Estimates from a network trained on simulations (not first-principles results):

At the ML-r2SCAN+rVV10 level, Si0.54Te0.3Ge0.16 glass (remark: a learned potential made the glass) shows a modulus of elasticity of 53 GPa.
At the ML-r2SCAN+rVV10 level, a (101)-oriented tetragonal Ru2MoSi surface (space group P4/mmm) shows a workfunction of 4.8 eV.
At the ML-r2SCAN+rVV10 with HSE06 band edges level, tetragonal TiSb2(112) on cubic GaAs(110) (remark: this method failed a lab check) shows a Schottky barrier to the conduction band of 0.8 eV.
According to ML-r2SCAN+rVV10 with HSE06 band edges, a substitutional tellurium impurity at the bismuth site in monoclinic BaMgZnBi2 (space group C2/c) (remark: further charges may be stable) has a (+/0) level relative to the valence band maximum of 0.4 eV.
According to ML-r2SCAN, the amorphous HfO2/crystalline Re interface, interfacial oxygen 7 nm⁻² (remark: a learned potential made the glass) has a W_sep (unrelaxed) of 1.8 J/m2.
According to ML-r2SCAN+U and HSE06, orthorhombic AlTiSbO6 (space group Cmcm) has a static dielectric constant κ of 23.
According to ML-r2SCAN, orthorhombic Y6Al3Ga3Au28 (space group Immm) has a plasma frequency ωp of 3.9 eV.
According to ML-r2SCAN, non-crystalline Ta0.61Si0.18B0.11Ba0.1 (remark: a learned potential made the glass) has a material density of 11.4 g/cm3.
At the ML-r2SCAN with HSE06's shift level, tellurium-sulfur glass (60 at.% Te and 40 at.% S) (remark: a learned potential made the glass; this method failed a lab check) shows an estimated Tauc gap of 0.6 eV.
According to ML-r2SCAN+rVV10, F-43m BAs(111)B on R-3m YOF(0001) (remark: this method failed a lab check) has a work of separation W_sep of 0.3 J/m2.
According to ML-r2SCAN+rVV10 with HSE06 band edges, face-centered cubic Au(100) on rhombohedral AlF3(10-11) (remark: this method failed a lab check) has a Schottky barrier to the conduction band of 2.4 eV.
According to ML-r2SCAN, Zr2AuO (space group Cmcm) has an E_form of -1.7 eV/atom.
At the ML-r2SCAN+rVV10 level, Al(111) in contact with TiSi(001) (remark: this method failed a lab check) shows a work of separation W_sep of 2.3 J/m2.
According to ML-r2SCAN+rVV10, a TiO2(101) [I41/amd]/tetragonal MoSi2(110) stack (remark: this method failed a lab check) has a work of separation W_sep of 1.3 J/m2.
According to ML-r2SCAN, Ba6Mg2Ge2NF5 (space group P212121) has an E_form of -2.3 eV/atom.
At the ML-r2SCAN level, the (331) surface of Lu6AlO8 (space group Fm-3m) shows an E_surf of 1.1 J/m2.
According to ML-r2SCAN with hybrid band edges, an amorphous Al0.8Ga0.2O1.5 gate dielectric on Ge (remark: a learned potential made the glass; this method failed a lab check) has a conduction band discontinuity (Al0.8Ga0.2O1.5 relative to Ge) of 2.1 eV.
At the ML-r2SCAN level, cubic Ti6CoIn (space group Pm-3) shows a plasma frequency ωp of 2.2 eV.
At the ML-HSE06 level, a (100)-oriented CaFe2O4-type BaEr2O4 surface (from the bulk band edges) (remark: 4f levels left out) shows an ionization energy of 3.8 eV.
According to ML-r2SCAN with HSE06 band edges, a C49-TiSi2/ZnO(0001) Schottky junction (remark: this method failed a lab check) has a Schottky barrier to the conduction band of -0.8 eV.
At the ML-r2SCANh level, triclinic RbNiO2 (space group P-1) shows an E_form of -1.3 eV/atom.
At the ML-r2SCAN+rVV10 level, In0.78Zn0.1W0.06Sn0.06Ox glass (remark: a learned potential made the glass) shows an energy of formation of -1.8 eV/atom.
According to ML-HSE06 + SOC, Hg0.6875Cd0.3125Se/Hg0.4375Cd0.5625S0.625Se0.375 on GaSb(001) (remark: this method failed a lab check) has an electron barrier from Hg0.6875Cd0.3125Se into Hg0.4375Cd0.5625S0.625Se0.375 of 0.4 eV.
At the ML-r2SCAN+rVV10 with HSE06 band edges level, C49 HfGe2(021) on orthorhombic SrZnO2(101) (remark: this method failed a lab check) shows a Schottky barrier to the conduction band of 1.1 eV.